Surrogate-model predictions

Formula	Symmetry	System	Functional	Remark	Result
zinc-blende InP	-	nitrogen substitutional on phosphorus adjacent to a potassium substitutional on indium	surrogate HSE	shallow levels aren't counted	(0/−) thermodynamic transition level above the valence band edge 0.45 eV
MgO	Fm-3m	Be on Mg's site next to interstitial vanadium (V, which isn't a vacancy)	ML-predicted HSE	-	association energy (neutral defects, positive = bound) 1.57 eV
A-La$_2$O$_3$	-	hydrogen interstitial defect adjacent to a gallium substitutional on lanthanum	ML-predicted HSE	-	association energy (neutral defects, positive = bound) 1.01 eV
zinc-blende GaAs	F-43m	Li on Ga's site next to interstitial C	surrogate HSE	-	association energy ((Li$_{\mathrm{Ga}}$–C$_{\mathrm{i}}$)$^{0}$ from Li$_{\mathrm{Ga}}^{-}$ + C$_{\mathrm{i}}^{+}$, positive = bound) 1.81 eV